Estimated by a model fitted to DFT

ML-HSE06 predicts that a Zn–Sb defect pair (Zn_Si–Sb_Si) in diamond cubic Si has a binding energy of the complex (> 0 is attractive) for neutral pair from neutral constituents of 1.69 eV.
estimated HSE06 gives a S–F defect pair (S_Si–F_Si) in zinc-blende Si0.5Ge0.5 (ordered mixed crystal) (remark: shallow levels aren't counted) a trap level Et − Ev (+1/0) of 0.77 eV.
ML-predicted HSE06 predicts that C on O's site next to S on O's site in HfO2 [Pca21] has a binding energy of the complex (> 0 is attractive) for (C_O–S_O)^+1 formed from C_O^+1 + S_O^0 of 1.65 eV.
ML-estimated HSE06 gives an interstitial vanadium atom neighboring an interstitial Cu atom in alpha-quartz SiO2 [P3221, #154] a binding energy of the complex (> 0 is attractive) for Fermi level at the conduction band minimum of 0.15 eV.
ML-estimated HSE06 gives a N–Cd defect pair (N_O–Cd_Y) in cubic Y2O3 a binding energy of the complex (> 0 is attractive) for (Cd_Y–N_O)^+3 formed from Cd_Y^-1 + N_O^+4 of 2.56 eV.
ML-predicted r²SCAN predicts that Co diffusing interstitially in orthorhombic YF3 [Pnma, #62] (+3 charge state) has a migration barrier of 2 eV.
ML-estimated HSE06 predicts that a Fe–Ga defect pair (Fe_i–Ga_Sc) in bixbyite Sc2O3 (remark: shallow levels aren't counted) has a trap level Et − Ev (-1/-2) of 5.19 eV.
ML-estimated HSE06 gives a Cr–B defect pair (Cr_i–B_Si) in Si2N2O [Cmc21, #36] a binding energy of the complex (> 0 is attractive) for (B_Si–Cr_i)^-1 formed from B_Si^-1 + Cr_i^0 of 0.51 eV.
ML-predicted r²SCAN gives Zn diffusing interstitially in monoclinic ZrO2 [P21/c, #14] (+2 charge state) a migration barrier of 2.15 eV.
estimated HSE06 predicts that a Re–Ga defect pair (Re_Ti–Ga_Ti) in anatase TiO2 [I41/amd, #141] (remark: shallow levels aren't counted) has a trap level Et − Ev (+3/+2) of 0.41 eV.
ML-estimated HSE06 gives Ti diffusing interstitially in wurtzite AlN [P63mc, #186] (+4 charge state) a migration barrier of 2.13 eV.
ML-HSE06 predicts that W diffusing interstitially in zinc-blende CdTe [F-43m, #216] (neutral) has a migration barrier of 0.92 eV.
ML-HSE06 predicts that a Na–Ge defect pair (Na_Ca–Ge_Ca) in CaF2 [Fm-3m, #225] has a binding energy of the complex (> 0 is attractive) for (Ge_Ca–Na_Ca)^+1 formed from Ge_Ca^+2 + Na_Ca^-1 of 1 eV.
ML-HSE06 gives a Zr–Al defect pair (Zr_Si–Al_Si) in beta-Si3N4 (remark: shallow levels aren't counted) a trap level Et − Ev (-2/-3) of 5.49 eV.
ML-estimated r²SCAN predicts that C-vacancy-assisted migration of C-site As in rock-salt TiC [Fm-3m, #225] has a migration barrier of 4.5 eV.
estimated r²SCAN predicts that S diffusing interstitially in rhombohedral YOF [R-3m, #166] (neutral) has a migration barrier of 1.14 eV.
ML-predicted HSE06 predicts that Ge diffusing interstitially in rhombohedral LiTaO3 [R3c, #161] (neutral) has a migration barrier of 0.81 eV.
surrogate HSE06 gives a Co–La defect pair (Co_i–La_Al) in alpha-Al2O3 [R-3c, #167] a binding energy of the complex (> 0 is attractive) for Fermi level in the middle of the gap of 0.25 eV.
ML-estimated HSE06 predicts that a La–Cd defect pair (La_Ga–Cd_Ga) in zinc-blende GaP has a binding energy of the complex (> 0 is attractive) for (Cd_Ga–La_Ga)^0 formed from Cd_Ga^-1 + La_Ga^0 + h⁺ of 0.16 eV.
ML-predicted HSE06 predicts that a Co–vacancy defect pair (Co_i–V_Ge) in diamond-cubic Ge [Fd-3m, #227] (remark: shallow levels aren't counted) has a trap level Et − Ev (0/-1) of 0.12 eV.
estimated HSE06 gives Zn on Mo's site next to interstitial H in 2H-MoS2 [P63/mmc] a binding energy of the complex (> 0 is attractive) for (Zn_Mo–H_i)^0 formed from Zn_Mo^-1 + H_i^+1 of 1.07 eV.
estimated HSE06 gives K on Ga's site next to P on Sb's site in zinc-blende GaSb [F-43m] a binding energy of the complex (> 0 is attractive) for Fermi level at the valence band maximum of 0.7 eV.
estimated r²SCAN gives O-vacancy-assisted migration of O-site Br in wurtzite ZnO [P63mc, #186] (+3 charge state) a migration barrier of 1.9 eV.
ML-estimated HSE06 gives interstitial C next to interstitial Fe in C [Fd-3m] a binding energy of the complex (> 0 is attractive) for Fermi level at the conduction band minimum of 4.23 eV.
estimated HSE06 predicts that a Cr–Li defect pair (Cr_i–Li_Mg) in periclase (MgO) has a binding energy of the complex (> 0 is attractive) for (Li_Mg–Cr_i)^0 formed from Li_Mg^-1 + Cr_i^+1 of 0.87 eV.
estimated HSE06 predicts that a Ni–Ni defect pair (Ni_i–Ni_Si) in zircon-type HfSiO4 (remark: shallow levels aren't counted) has a trap level Et − Ev (+1/0) of 2.24 eV.
surrogate HSE06 gives Mo on Ga's site next to interstitial K in β-Ga2O3 [C2/m] a binding energy of the complex (> 0 is attractive) for (Mo_Ga–K_i)^+4 formed from Mo_Ga^+3 + K_i^+1 of -1.02 eV.
estimated HSE06 gives an O–Ge defect pair (O_i–Ge_Ga) in InGaZnO4 [P2/m, #10] (ordered mixed crystal) a binding energy of the complex (> 0 is attractive) for Fermi level at the conduction band minimum of 0.78 eV.
estimated r²SCAN gives Pd migration by the interstitial mechanism in InP [F-43m] (zinc-blende, charge +2) a migration barrier of 0.82 eV.
estimated HSE06 predicts that Ca migration by the interstitial mechanism in BN [F-43m] (zinc-blende, charge +2) has a migration barrier of 2.1 eV.
ML-predicted HSE06 gives Au diffusing interstitially in zinc-blende BAs [F-43m, #216] (-1 charge state) a migration barrier of 1.47 eV.
ML-predicted HSE06 predicts that Ba on Hf's site next to interstitial Cr in HfZrO4 [Pc] (an ordered alloy) has a binding energy of the complex (> 0 is attractive) for (Ba_Hf–Cr_i)^-1 formed from Ba_Hf^-2 + Cr_i^+1 of 0.73 eV.